Machine-learning estimates (not first-principles results)

In₀.₅Ga₀.₅As₀.₉₃₇₅Sb₀.₀₆₂₅/InP heterostructure grown on InP(001) by ML-HSE06+SOC (remark: this method failed a lab check) → hole barrier from the first layer into the second 0.5 eV
GaAs₁₋ₓSbₓ (x = 0.4375)/In₀.₅Al₀.₃₁₂₅Ga₀.₁₈₇₅P heterostructure grown on GaAs(001) by ML-HSE06+SOC (remark: this method failed a lab check) → hole barrier from the first layer into the second 1.2 eV
Fe₁₋ₓSnₓ (x = 0.5625)/Si₁₋ₓGeₓ (x = 0.46875) heterostructure grown on Si₀.₇₅Ge₀.₂₅(001) by ML-HSE06+SOC (remark: this method failed a lab check) → hole barrier from the first layer into the second 0.4 eV
GaAs₁₋ₓSbₓ (x = 0.375)/AlAs heterostructure grown on GaAs(001) by ML-HSE06+SOC (remark: this method failed a lab check) → hole barrier from the first layer into the second 1.2 eV
Si₁₋ₓGeₓ (x = 0.1875)/Si₀.₆₅₆₂₅Ge₀.₂₅Sn₀.₀₉₃₇₅ heterostructure grown on Si(001) by ML-HSE06+SOC (remark: this method failed a lab check) → hole barrier from the first layer into the second -0.4 eV
CdS/InAs₁₋ₓPₓ (x = 0.375) heterostructure grown on CdS(110) by ML-HSE06+SOC (remark: this method failed a lab check) → hole barrier from the first layer into the second -1.4 eV
InₓAl₁₋ₓP (x = 0.0625)/In₀.₄₃₇₅Al₀.₁₈₇₅Ga₀.₃₇₅P heterostructure grown on GaAs₀.₅₆₂₅P₀.₄₃₇₅(001) by ML-HSE06+SOC (remark: this method failed a lab check) → hole barrier from the first layer into the second -0.4 eV
InₓAl₁₋ₓP (x = 0.5625)/AlAs heterostructure grown on In₀.₆₂₅Ga₀.₃₇₅P(110) by ML-HSE06+SOC (remark: this method failed a lab check) → hole barrier from the first layer into the second -0.2 eV
Zn0.5625Cd0.4375Se/AlAs0.5625Sb0.4375 on InP(001) by ML-HSE06+SOC (remark: this method failed a lab check) → hole barrier from the first layer into the second -0.9 eV
In₀.₀₆₂₅Al₀.₁₂₅Ga₀.₈₁₂₅N/AlₓGa₁₋ₓN (x = 0.3125) heterostructure grown on GaN(0001) by ML-HSE06+SOC (remark: this method failed a lab check) → hole barrier from the first layer into the second 0.2 eV
AlAs₁₋ₓSbₓ (x = 0.875)/In₀.₈₁₂₅Al₀.₁₈₇₅As₀.₂₅P₀.₇₅ heterostructure grown on MgS₀.₇₅Te₀.₂₅(001) by ML-HSE06+SOC (remark: this method failed a lab check) → hole barrier from the first layer into the second 0.8 eV
In₀.₆₂₅Al₀.₁₈₇₅Ga₀.₁₈₇₅As/Cd₀.₃₇₅Mg₀.₆₂₅S₀.₁₂₅Se₀.₈₇₅ heterostructure grown on InP(110) by ML-HSE06+SOC (remark: this method failed a lab check) → hole barrier from the first layer into the second 1.4 eV
In₀.₅₆₂₅Al₀.₁₂₅Ga₀.₃₁₂₅As/CdS₁₋ₓSeₓ (x = 0.875) heterostructure grown on In₀.₃₇₅Al₀.₆₂₅As(110) by ML-HSE06+SOC (remark: this method failed a lab check) → hole barrier from the first layer into the second 0.7 eV
CdₓMg₁₋ₓTe (x = 0.6875)/CdTe heterostructure grown on MgTe(110) by ML-HSE06+SOC (remark: this method failed a lab check) → hole barrier from the first layer into the second -0.2 eV
GaP/Hg₀.₆₈₇₅Cd₀.₃₁₂₅Se₀.₁₈₇₅Te₀.₈₁₂₅ heterostructure grown on CdS₀.₁₈₇₅Te₀.₈₁₂₅(110) by ML-HSE06+SOC (remark: this method failed a lab check) → hole barrier from the first layer into the second 0.0 eV
In0.3125Al0.6875As0.5P0.5/In0.1875Ga0.8125As0.875P0.125 on GaAs(001) by ML-HSE06+SOC (remark: this method failed a lab check) → hole barrier from the first layer into the second -0.6 eV